SrZn3Ti4O12 (strontium zinc titanium oxide) in Im-3, No. 204 by ML-r2SCAN, quasi-harmonic to first order -> mean linear thermal expansion at 300 K by r2SCAN 11.4 10⁻⁶/K
antiperovskite InTi3N by ML-r2SCAN, quasi-harmonic to first order -> mean linear thermal expansion at 300 K by r2SCAN 6.6 10⁻⁶/K
K4Ga30C (potassium gallium carbide) in Pm-3n, No. 223 by ML-r2SCAN, quasi-harmonic to first order -> mean linear thermal expansion at 300 K by r2SCAN 16.8 10⁻⁶/K
Ca-La-Pt-Rh compound Ca5La4Pt3Rh in P2/m, No. 10 by ML-r2SCAN, quasi-harmonic to first order -> mean linear thermal expansion at 300 K by r2SCAN 12.5 10⁻⁶/K
CsSb (cesium antimonide) in P21/c, No. 14 by ML-r2SCAN+rVV10, quasi-harmonic to first order -> mean linear thermal expansion at 300 K by r2SCAN 26.8 10⁻⁶/K
La3Co4Si4 in Immm by ML-r2SCAN, quasi-harmonic to first order -> mean linear thermal expansion at 300 K by r2SCAN 10.8 10⁻⁶/K
BaCuSnP (barium copper tin phosphide) in P4/nmm, No. 129 by ML-r2SCAN, quasi-harmonic to first order -> mean linear thermal expansion at 300 K by r2SCAN 18.7 10⁻⁶/K
Sc-Hf-Ir compound Sc2HfIr3 in P4/mmm, No. 123 by ML-r²SCAN -> mean linear thermal expansion at 300 K 8.0 ppm/K
La3Pd7P4 (lanthanum palladium phosphide) in C2/m, No. 12 by ML-r2SCAN, quasi-harmonic to first order -> mean linear thermal expansion at 300 K by r2SCAN 14.2 10⁻⁶/K
CdAg2SiSe2S2 in Fmm2, No. 42 by ML-r2SCAN+rVV10, quasi-harmonic to first order -> mean linear thermal expansion at 300 K by r2SCAN 5.4 10⁻⁶/K
Ba2NiWO6 in Fm-3m by ML-r2SCAN+U -> mean linear thermal expansion at 300 K 10.1 ppm/K
Au3Rh2Pt2NiSc4 in P-3m1, No. 164 by ML-r2SCAN, quasi-harmonic to first order -> mean linear thermal expansion at 300 K by r2SCAN 12.2 10⁻⁶/K
Ru-Ga compound Ru2Ga in I4/mcm, No. 140 by ML-r2SCAN, quasi-harmonic to first order -> mean linear thermal expansion at 300 K by r2SCAN 9.3 10⁻⁶/K
NaZn2CuSi2Ni3 in Amm2, No. 38 by ML-r²SCAN -> mean linear thermal expansion at 300 K 15.7 ppm/K
ordered ThGe0.125Si0.875 in Cm, No. 8 by ML-r2SCAN, quasi-harmonic to first order -> mean linear thermal expansion at 300 K by r2SCAN 8.6 10⁻⁶/K
Cu2NiGeP4 in I-4, No. 82 by ML-r2SCAN+rVV10, quasi-harmonic to first order -> mean linear thermal expansion at 300 K by r2SCAN 8.1 10⁻⁶/K
Bi6MoO12 (bismuth molybdenum oxide) in R-3, No. 148 by ML-r2SCAN+rVV10 -> mean linear thermal expansion at 300 K 10.4 ppm/K
CaGd2O4 (calcium gadolinium oxide) in Pnma, No. 62 by ML-r²SCAN -> mean linear thermal expansion at 300 K 12.5 ppm/K
ordered W0.25Mo0.75S2 in P-6m2, No. 187 by ML-r2SCAN+rVV10 -> mean linear thermal expansion at 300 K 7.0 ppm/K
BaRuO4 (barium ruthenium oxide) in I41/a, No. 88 by ML-r2SCAN, quasi-harmonic to first order -> mean linear thermal expansion at 300 K by r2SCAN 8.5 10⁻⁶/K
La-Nb-Ag compound La2NbAg in R-3m, No. 166 by ML-r2SCAN, quasi-harmonic to first order -> mean linear thermal expansion at 300 K by r2SCAN 11.6 10⁻⁶/K
Sr-Mg-Pd compound SrMg11Pd in Pmmm, No. 47 by ML-r²SCAN -> mean linear thermal expansion at 300 K 18.8 ppm/K
Ni-Nb compound NiNb2 in Cmmm, No. 65 by ML-r2SCAN, quasi-harmonic to first order -> mean linear thermal expansion at 300 K by r2SCAN 7.7 10⁻⁶/K
SbV2C2 in Immm, No. 71 by ML-r2SCAN, quasi-harmonic to first order -> mean linear thermal expansion at 300 K by r2SCAN 7.7 10⁻⁶/K
Ra3Bi2O6 (radium bismuth oxide) in P-1, No. 2 by ML-r2SCAN+rVV10, quasi-harmonic to first order -> mean linear thermal expansion at 300 K by r2SCAN 13.5 10⁻⁶/K
LaBiW3O12 in C2/c by ML-r²SCAN -> mean linear thermal expansion at 300 K 6.7 ppm/K
W3GaC (tungsten gallium carbide) in Cmcm, No. 63 by ML-r²SCAN -> mean linear thermal expansion at 300 K 6.6 ppm/K
NaTi4N5 (sodium titanium nitride) in I4/m, No. 87 by ML-r2SCAN, quasi-harmonic to first order -> mean linear thermal expansion at 300 K by r2SCAN 9.8 10⁻⁶/K
TiVCrAl in F-43m by ML-r2SCAN, quasi-harmonic to first order -> mean linear thermal expansion at 300 K by r2SCAN 8.9 10⁻⁶/K
Mg2MnAl2O7 (magnesium manganese aluminum oxide) in P-421m, No. 113 by ML-r2SCAN+U -> mean linear thermal expansion at 300 K 3.7 ppm/K
CdThNb2O8 (cadmium thorium niobium oxide) in C2, No. 5 by ML-r2SCAN, quasi-harmonic to first order -> mean linear thermal expansion at 300 K by r2SCAN 9.8 10⁻⁶/K
WGe (tungsten germanide) in R3c, No. 161 by ML-r²SCAN -> mean linear thermal expansion at 300 K 6.9 ppm/K